Estimates, from a fitted model

Columns: ML-estimated refractive index; ML-estimated static dielectric constant; ML-estimated melting point [K]; ML-estimated Debye temperature [K]; ML-estimated bulk modulus [gigapascals]
RbGaMo2O8 1.8, 6.8, 1185, 280, 28.2
Cs2Ca(CS3)2 1.9, 7.6, 829, 184, 16.9
PSiS4 2.2, 6.4, 822, 231, 15.5
P6H4IN11 1.9, 6.5, 883, 452, 52
Cs2SrS2O8 (C2/c) 1.6, 8.1, 1121, 254, 32.7
Ca3HfS5 2.4, 17.3, 1893, 311, 54
BaCd(CO3)2 1.7, 8.9, 1336, 331, 68
K2CuCl4Cs4O2 (P42/mnm) 1.7, 6.8, 778, 158, 19.6
KReS4 2.4, 7.8, 865, 170, 16.5
Al2Ni3Ge3O12 (Ia-3d) 1.9, 9.5, 1890, 648, 189
KHoSi2O6 1.6, 7.7, 1716, 449, 71
Cs2NiCl4 1.6, 5.2, 819, 143, 14.2
Zn2.6Sr0.4P2 3.4, 17.7, 1503, 361, 71
Al0.44Ga0.56As 3.2, 11.8, 1498, 354, 75
Rb2W3I4O20 2.0, 19.2, 902, 238, 36.0
Na4Ti2Si3O12 1.7, 10.5, 1459, 602, 89
K0.98Cs0.02FeS2O8 1.7, 8.0, 982, 387, 35.0
TiCdS3 3.1, 42.2, 1234, 280, 71
YH2ClO2 (P21/m) 1.8, 10.1, 990, 414, 65
SrSb 3.2, 13.3, 1483, 213, 38.0
TlCdH4NCl4 1.8, 9.0, 539, 168, 15.8
GaSBr7 2.2, 5.7, 371, 123, 9.2
In2SiO3.3F2.7H0.09 1.7, 10.7, 1484, 389, 93
Ba3NbHO6 2.0, 22.1, 1681, 287, 72